Estimated by a model fitted to DFT

| Crystal | Space group | Case | Theory | Remark | Result |
|---|---|---|---|---|---|
| monoclinic hafnium oxide | P2_1/c | scandium-silicon pair (ScHf–SiO) | ML-estimated HSE06 | - | complex binding energy for Fermi level at the conduction band minimum (isolated defects minus complex) -0.37 eV |
| β-silicon carbide | - | sulfur-chromium pair (S_C–Cr_i) | ML-predicted HSE06 | shallow levels aren't counted | (4+/3+) level relative to the valence band maximum 0.21 eV |